Estimates for ideal, clean interfaces

| formula | theory | work of separation [J m-2] |
|---|---|---|
| R-3m strontium nitride bromide (0001) covered by I41/a CaZnF4 (001) | surrogate r²SCAN+rVV10 | 0.24 |